All values below are estimates from a machine-learned model of what the named method would give, not calculations or measurements. Some random noise has been added.

Checked the ML-HSE06 pair stabilization energy (energy saved by combining two neutral defects into a neutral complex) for an extra Zr atom between lattice sites and the Hf_Si substitutional defect on neighbouring sites in Si and got about 1.21 eV.
In this work, the binding energy (neutral pair relative to its separate neutral parts, positive if bound) for the nearest-neighbour pair of an extra Ni atom between lattice sites and a single Na atom replacing Ge in SiGe, ordered as zinc blende (the real alloy is random) at the ML-HSE06 level is about 2.71 eV.
When a vacancy whose nearest neighbours include two C and one N in germanium (remark: all defects neutral) is treated with ML-HSE06, the total cluster binding energy is about 2.1 eV.
Within ML-HSE06, the defect binding energy (pair and separate parts all uncharged, positive means bound) for the 1NN complex of Au substituting for Si with N on the Ge sublattice in SiGe (F-43m) comes to 2.03 eV.
Based on ML-HSE06, the stepwise interstitial binding energy for Ni at an interstitial site added to the dopant-decorated vacancy P4V in germanium (remark: all defects neutral) is estimated at about 3.4 eV.
